Machine-learning estimates, not calculations

compound; space group; system; theory; remark; result
HfO2; Pca21; nearest-neighbour pair of interstitial F and interstitial Be; ML-estimated HSE06; shallow levels aren't counted; depth of the +2/+1 level below the CBM 5.37 eV
cubic CdTe; -; nearest-neighbor pair of a Cd vacancy and Mg substituting for Cd; surrogate HSE06; -; binding energy for Mg_Cd(0) + v_Cd(0) → Mg_Cd–v_Cd(0) 0.17 eV
bulk 2H-MoS2; -; complex of an In_Mo substitution and the S vacancy; estimated HSE06; shallow levels aren't counted; (-1/-2) level measured from the valence band maximum 0.41 eV
zinc-blende GaAs; -; nearest-neighbor pair of silicon on the arsenic site and a Re_Ga substitution; ML-estimated HSE06; shallow levels aren't counted; +1/0 level below the conduction band minimum 0.72 eV
orthorhombic Si2N2O; -; complex of Y occupying one Si site and Si substituting for N at nearest-neighbour separation; ML-HSE06; shallow levels aren't counted; +2/+1 level relative to the VBM 1.76 eV
diamond cubic Si; Fd-3m; interstitial Co atom in the first coordination shell of a single C interstitial; ML-HSE06; shallow levels aren't counted; ε(0/-1) referenced to the valence band edge 0.87 eV
4H-SiC; -; one F atom in an interstitial position directly beside one B atom in place of a host C atom; ML-HSE06; shallow levels aren't counted; ε(+2/+1) referenced to the valence band edge 0.33 eV
wurtzite GaN; -; nearest-neighbour configuration of the W_Ga substitutional defect and the I-on-N substitution; ML-predicted HSE06; shallow levels aren't counted; +1/0 ionization level above the VBM 2.83 eV